Estimates, from a fitted model

Table. ML-estimated C_12 [GPa].
Au₀.₀₄Cu₀.₉₆ | 123
Sn₃V₅ (P6₃/mcm, #193) | 71
Mg₀.₃₃Mn₃.₆₇ | 54
CsBr₀.₆F₀.₄ | 11.5
SrHfB2O6 (R3c) | 81
Mo₃Sb₂.₁₄Te₄.₈₆ | 42.8
Nb₂CuPb₃O₉ (Pm3̄m, #221) | 74
AsTl | 37.9
BaMn3BrF7 | 47.3
Ni₄Rh (Fm3̄m, #225) | 166
AlSe | 28.4
IrGa₀.₉₄Al₀.₀₆ | 194
YH₂O₂C | 45.5
CeSn₄Ir₈ | 152
Al₀.₈Co₅.₆₈₈Fe₀.₆₃₂W₀.₈₈ | 164
Ba2ScClO3 | 61
BaTi₆ | 44.1
PbMg₀.₆Nb₀.₄O₃ | 77
Al0.8Co5.9408Pd0.3792W0.88 | 167
GeBr3 | 4.84
tetrachlorostannane (I4₁/amd, #141) | 3.86
Rb2Ni2HgBr6Cl | 14.1
K₂PrH₂F₇ | 26.9
K₆Eu₂BeF₁₄ | 23.2
Be₂SnO₄ | 128
Cs₃Al₂H₉ | 5.7
Zr0.92Sn0.08C0.74O0.14 | 108
Ni0.06Au0.94 (Fm-3m) | 154
PrEu₃I₉ | 11.6
Pt₀.₉₄Au₀.₀₆ | 236
FeIO | 41.6
lutetium hafnate | 105